Output of a DFT surrogate for real and hypothetical materials.

| formula | symmetry | case | theory | remark | transition level above valence band (+1/0) [eV] |
|---|---|---|---|---|---|
| SrSnTeO6 | P312 | O vacancy | ML-HSE06 | further charges may be stable | 2.24 |
| MnGeAs2 | I-42d | Ge on Mn's site | ML-HSE06 | further charges may be stable | 0.89 |